Estimated by a model fitted to DFT

[ML-estimated r2SCAN+rVV10] Ca-terminated orthorhombic perovskite-structured CaTiO3 (010)/Ba (110) interface (remark: this method failed a lab check: a work of adhesion's change between two substrates): ideal work of separation = 0.53 J/m2
[ML-estimated r2SCAN+rVV10] Pbca HfO2(010) on Cmcm Ca3VN3(100): ideal work of separation = 1.34 J/m2
[ML-estimated r2SCAN+rVV10] Cu (100) (Fm-3m)/ZrSi2 (010) (Cmcm) interface: ideal work of separation = 4.19 J/m2
[ML-estimated r2SCAN+rVV10] Pm-3m LaZn(110) on Pm-3n Nb3Ge(110): ideal work of separation = 3.08 J/m2
[ML-estimated r2SCAN+rVV10] InGaP2 (100) (P-4m2) [zincblende (110)]/Si3N4 (10-10) (P31c) interface: ideal work of separation = 1.75 J/m2
[ML-estimated r2SCAN+rVV10] rock salt-structured HfC (110)/Cu (111) interface (remark: this method has passed no lab check, and failed one on pairs that react): ideal work of separation = 3.62 J/m2
[ML-estimated r2SCAN+rVV10] Y2C (0001) (R-3m)/Al2O3 (0001) (R-3c) interface (remark: this method failed a lab check: work of separation): ideal work of separation = 1.87 J/m2
[ML-estimated r2SCAN+rVV10] YPd3 (110) (Pm-3m)/BaSrTi2O6 (100) (I4mm) [perovskite (110)] interface (remark: this method failed a lab check: work of separation): ideal work of separation = 2.01 J/m2
[ML-estimated r2SCAN+rVV10] MnIr (110) (P4/mmm)/YCuO2 (10-10) (P63/mmc) interface (remark: this method failed a lab check: work of separation): ideal work of separation = 2 J/m2
[ML-estimated r2SCAN+rVV10] HoTl (100) (Pm-3m)/KGa3 (112) (I-4m2) interface (remark: this method failed a lab check: work of separation): ideal work of separation = 2.04 J/m2
[ML-estimated r2SCAN+rVV10] bismite-structured Bi2O3 (010)/Cu (111) interface (remark: this method failed a lab check: a work of adhesion's change between two substrates): ideal work of separation = 0.74 J/m2
[ML-estimated r2SCAN+rVV10] Hf (0001) (P63/mmc)/TaGe2 (10-10) (P6222) interface: ideal work of separation = 3.69 J/m2